ML-r2SCAN+rVV10 gives the (102) Sc2MgAl surface (P4/mmm, No. 123) a work function of 3.90 eV.

ML-r2SCAN+rVV10 with HSE06 band edges gives tetragonal SrO2(001) deposited on orthorhombic Zn2SnO4(010) [spinel (110)] a valence offset (film less substrate) of 0.03 eV.

ML-r2SCAN+rVV10 predicts that amorphous B44Ge36N20 oxide (remark: a learned potential made the glass) has a formation energy of -2.02 eV/atom.

ML-r2SCAN+rVV10 with HSE06 band edges gives monolayer TiS3 on Pd(111) (remark: this method failed a lab check) an electron barrier of 0.33 eV.